{"formula": "KNbO₃–KSb₀.₂₅Nb₀.₇₅O₃ heterointerface on LaAl₀.₂₅Sc₀.₇₅O₃(001)", "xc": "an ML model of a dielectric-dependent hybrid + SOC", "remark": "this method failed a lab check", "electron barrier from the first layer into the second [eV]": 0.09}
{"formula": "NaSbO₃–LaGaO₃ heterointerface on BaHf₀.₇₅Ge₀.₂₅O₃(001)", "xc": "an ML model of a dielectric-dependent hybrid + SOC", "remark": "this method failed a lab check", "electron barrier from the first layer into the second [eV]": 3.05}
{"formula": "CaHfO₃–Na₀.₅Ag₀.₅TaO₃ heterointerface on YScO₃(001)", "xc": "an ML model of a dielectric-dependent hybrid + SOC", "remark": "this method failed a lab check", "electron barrier from the first layer into the second [eV]": -2.37}
{"formula": "LaGaO₃–BaZrO₃ heterointerface on AgNbO₃(001)", "xc": "an ML model of a dielectric-dependent hybrid + SOC", "remark": "this method failed a lab check", "electron barrier from the first layer into the second [eV]": -0.74}
{"formula": "β-Al₀.₅In₀.₂₅Ga₁.₂₅O₃–β-In₀.₅Ga₁.₅O₃ heterointerface on β-Al₀.₅In₀.₂₅Ga₁.₂₅O₃(2̄01)", "xc": "an ML model of a dielectric-dependent hybrid + SOC", "remark": "this method failed a lab check", "electron barrier from the first layer into the second [eV]": -0.41}
{"formula": "β-Al1.5In0.5O3/β-In0.25Ga1.75O3 on β-Al0.75In0.5Ga0.75O3(−201)", "xc": "an ML model of a dielectric-dependent hybrid + SOC", "remark": "this method failed a lab check", "electron barrier from the first layer into the second [eV]": -1.04}
{"formula": "Ca₀.₅Pb₀.₅HfO₃–KNbO₃ heterointerface on SrTiO₃(001)", "xc": "an ML model of a dielectric-dependent hybrid + SOC", "remark": "this method failed a lab check", "electron barrier from the first layer into the second [eV]": -2.50}
{"formula": "β-AlGaO₃–β-Al₀.₅In₀.₂₅Ga₁.₂₅O₃ heterointerface on β-Al₁.₂₅Ga₀.₇₅O₃(001)", "xc": "an ML model of a dielectric-dependent hybrid + SOC", "remark": "this method failed a lab check", "electron barrier from the first layer into the second [eV]": -0.86}
{"formula": "β-Al0.5In0.25Ga1.25O3/β-Al1.5In0.25Ga0.25O3 on β-AlIn0.25Ga0.75O3(−201)", "xc": "an ML model of a dielectric-dependent hybrid + SOC", "remark": "this method failed a lab check", "electron barrier from the first layer into the second [eV]": 0.73}
{"formula": "β-In₀.₅Ga₁.₅O₃–β-Al₁.₂₅In₀.₂₅Ga₀.₅O₃ heterointerface on β-AlIn₀.₅Ga₀.₅O₃(2̄01)", "xc": "an ML model of a dielectric-dependent hybrid + SOC", "remark": "this method failed a lab check", "electron barrier from the first layer into the second [eV]": 0.81}
{"formula": "β-Al0.75Ga1.25O3/β-Al1.25In0.25Ga0.5O3 on β-Al1.25In0.25Ga0.5O3(−201)", "xc": "an ML model of a dielectric-dependent hybrid + SOC", "remark": "this method failed a lab check", "electron barrier from the first layer into the second [eV]": 0.18}
{"formula": "β-AlGaO₃–β-Al₁.₅In₀.₅O₃ heterointerface on β-Lu₂O₃(010)", "xc": "an ML model of a dielectric-dependent hybrid + SOC", "remark": "this method failed a lab check", "electron barrier from the first layer into the second [eV]": -0.13}